Estimates, from a fitted model

Columns: ML-estimated bulk modulus [GPa]; ML-estimated energy of formation [eV/atom]
Yb6BiO12 | 160 -3.21
SeI4 | 10 0.03
Sm2Zn(SO4)2(WO3)2 | 74 -2.35
ZrTeMo | 90 -0.58
Nb0.15Mo0.85B2 | 280 -0.46
Al8Ni3O30P6 | 70 -2.81
Mn3Cu0.2Ga0.8N0.91 | 130 -0.33
Tm3AlO6 | 170 -3.85
SrPr2In2S7 | 67 -1.73
SmTa7O19 | 190 -3.18
AlGe3 | 68 -0.04
TiH2O3 | 60 -2.13
LaAl2.91Mn0.09B0.48 | 80 -0.44
GdCo0.3Pd2.7B0.44 [Pm-3m] | 150 -0.74
Cs0.83Ge0.0344Fe1.6856Se2 | 21 -0.74
P2Cd3Se8 | 33 -0.42
Cs2LaI5 | 11 -1.79
Nb2Ga2C [P6_3/mmc] | 170 -0.49
Na2Zn9Sn3O16 | 140 -1.84
Zr3MnO | 140 -1.26
Mn3Ni0.92Co0.08N | 140 -0.29
V2.85Mo0.15C2 | 260 -0.56
Nd2S2O7 | 90 -2.69
Yb3Mo4O12F | 170 -2.74